Rough figures, taken from calculations and perturbed at random

aluminium nitride, O_{N}-Ti_{Al} associate
functional: approximate hybrid DFT (HSE06)
(+2/+1) level relative to the valence band maximum: 2.34 eV

low quartz (silicon(IV) oxide), P_{Si}-Vac_{Si} associate
functional: approximate hybrid DFT (HSE06)
remark: P_Si–v_Si(+1) may not be converged
binding energy Eb (positive = bound) for p-type limit, EF = Ev: 0.55 eV

o-hafnium(IV) oxide in Pca21, no. 29, Sc_{Hf}-Zr_{Hf} associate
functional: approximate hybrid DFT (HSE06)
binding energy Eb (positive = bound) for (Sc_{Hf}-Zr_{Hf})^{0} formed from Sc_{Hf}^{0} + Zr_{Hf}^{0}: 0 eV

4H-carborundum, P_{C}-Vac_{Si} associate
functional: approximate hybrid DFT (HSE06)
remark: P_C–v_Si can rearrange into a lower defect; v_Si can rearrange into a lower defect
binding energy Eb (positive = bound) for (P_{C}-Vac_{Si})^{-2} formed from P_{C}^{+1} + Vac_{Si}^{-3}: 3.93 eV

bixbyite yttrium sesquioxide, Ge_{Y}-Zr_{Y} associate
functional: approximate hybrid DFT (HSE06)
binding energy Eb (positive = bound) for Fermi level at the host's own trapped hole's level: -0.2 eV

wurtzite GaN in P63mc, C on Ga's site next to interstitial H
functional: approximate hybrid DFT (HSE06)
binding energy Eb (positive = bound) for neutral pair from neutral constituents: 3.54 eV

hafnium zirconate in Pc, no. 7, F_{O}-Si_{Hf} associate, compositionally ordered alloy
functional: approximate hybrid DFT (HSE06)
binding energy Eb (positive = bound) for neutral pair from neutral constituents: 0.35 eV

bixbyite diindium trioxide in Ia-3, no. 206, Al_{In}-Ga_{In} associate
functional: approximate hybrid DFT (HSE06)
(+1/0) level's depth below the conduction band minimum: 2.11 eV

A-lanthanum sesquioxide, Si_{La}-Vac_{O} associate
functional: approximate hybrid DFT (HSE06)
binding energy Eb (positive = bound) for neutral pair from neutral constituents: 0.48 eV

elemental silicon, Ga_{Si}-P_{Si} associate
functional: approximate hybrid DFT (HSE06)
binding energy Eb (positive = bound) for EF = Ev + Eg/2: 0.84 eV

alpha-aluminum(III) oxide in R-3c, no. 167, La_{Al}-Ti_{Al} associate
functional: approximate hybrid DFT (HSE06)
(-1/-2) level relative to the valence band maximum: 8.07 eV

2H-moly disulfide in P63/mmc, no. 194, Se_{S}-H_{i} associate
functional: approximate hybrid DFT (HSE06)
binding energy Eb (positive = bound) for (Se_{S}-H_{i})^{+1} formed from Se_{S}^{0} + H_{i}^{+1}: 0.03 eV

zinc-blende CdTe in F-43m, Na on Cd's site next to a vacancy of Te
functional: approximate hybrid DFT (HSE06)
binding energy Eb (positive = bound) for neutral pair from neutral constituents: 2.27 eV

trisilicon tetranitride in P63/m, no. 176, helium diffusing interstitially, β-phase, neutral
functional: approximate DFT (r2SCAN)
migration energy barrier along the [0 0 1] direction: 0.59 eV

Mo in Im-3m, B migration by the interstitial mechanism, bcc
functional: approximate DFT (r2SCAN)
migration barrier for 3D percolation: 1.24 eV

MgO in Fm-3m, N on O's site next to Na on Mg's site
functional: approximate hybrid DFT (HSE06)
binding energy Eb (positive = bound) for neutral pair from neutral constituents: 1.75 eV

C in Fd-3m, Be on C's site next to Ge on C's site
functional: approximate hybrid DFT (HSE06)
(-1/-2) level's depth below the conduction band minimum: 0.37 eV